| formula | space group | method | result |
|---|---|---|---|
| BaCaHg₂F₈ | P4/n, #85 | ML-hybrid DFT (HSE06) | electronic permittivity 2.59 |
| Ag2CdGeTe4 | Pmn21 | ML-DFT (r2SCAN) | electronic permittivity 10.9 |
| FeSb₂O₆ | C2/m, #12 | ML-r2SCAN+U and HSE06 | electronic permittivity 3.87 |
| Al6AgBiBO13 | P-1 | ML-DFT (r2SCAN) | electronic permittivity by r2SCAN 4.43 |
| Ca₂Zn₂Ga₄AgBiTe₁₂ | I4̄2m, #121 | ML-r2SCAN+rVV10 and PBEsol+U | electronic permittivity 10.1 |
| LaAl₂AgSnO₇ | I4̄, #82 | ML-DFT (r2SCAN) | electronic permittivity 3.57 |
| K₈Y₂Th₂S₃O₈ | Cm, #8 | ML-r2SCAN and HSE06 | electronic permittivity 3.36 |
| Fr₂FeS₂ | Ibam, #72 | ML-DFT (r2SCAN) | electronic permittivity by r2SCAN 4.70 |
| AuSbO4 | C2/c | ML-DFT (r2SCAN) | electronic permittivity 4.32 |
| CuNb₂F₁₂ | C2, #5 | ML-hybrid DFT (HSE06) | electronic permittivity 2.30 |
| Hg₂Cd₂Te₃Se | P4̄m2, #115 | ML-DFT (r2SCAN) | electronic permittivity by r2SCAN 10.6 |
| InRuWO₆ | P4₂nm, #102 | ML-hybrid DFT (HSE06) | electronic permittivity 6.31 |
| NbV₃F₈ | Cm, #8 | ML-r2SCAN+U and HSE06 | electronic permittivity 3.07 |
| Ra₂NiN₂ | Pbcm, #57 | ML-hybrid DFT (HSE06) | electronic permittivity 6.64 |
| La₃Lu₄CoO₁₂ | P1, #1 | ML-hybrid DFT (HSE06) | electronic permittivity 4.30 |
| MgGeAsP | P1̄, #2 | ML-r2SCANh | electronic permittivity 8.6 |